Machine-learning estimates, not calculations

Calculations on a vacancy on the carbon site next to an extra, interstitial fluorine atom in diamond with ML-predicted HSE06 (remark: shallow levels aren't counted) yield a ε(0/-1) referenced to the valence band edge of 1.56 eV.
Calculations on the C_Mo-Re_Mo pair in 2H-MoS2 in P63/mmc with surrogate HSE06 (remark: shallow levels aren't counted) yield a 0/-1 thermodynamic level (from VBM) of 0.7 eV.
With ML-estimated HSE06, we obtain for one Ca atom in place of a host Al atom with one N atom in an interstitial position as its nearest neighbour in α-Al2O3 in R-3c (remark: shallow levels aren't counted) a thermodynamic +2/+1 level above the valence band of 0.88 eV.
With ML-estimated HSE06, we obtain for B occupying one Ga site as a nearest neighbour of the Fe_Ga substitutional defect in CuAu-I ordered InGaAs2 in P-4m2 (an ordered alloy) (remark: shallow levels aren't counted) a location of ε(0/-1) above the valence band edge of 0.37 eV.